crystal	space group	case	theory	remark	result
Ge	Cmcm, No. 63	Ta at a substitutional site	an ML model of the study of a defect (r2SCAN, against HSE06's band edges)	further charges may be stable	defect's formation energy in mid-gap, under the growth that favours it 3.5 eV
interface of In$_{0.25}$Ga$_{0.75}$As$_{0.4375}$P$_{0.5625}$ with Al$_{0.875}$In$_{0.125}$As on Si(001)	-	-	ML-HSE06+SOC	this method failed a lab check	hole barrier from the first layer into the second 0.2 eV